Calculated results with some random noise added

At the approximate HSE06 level, the first-neighbour pair formed by substitutional Al on the Ga site and a vacancy left by a missing Ga atom in wurtzite GaN (P63mc) shows a neutral-state association energy of -0.1 eV.